W2Ir2SbB5 (Imm2)
functional: ML-r²SCAN
density of states at the Fermi level with spin-orbit coupling: 0.281 per eV per atom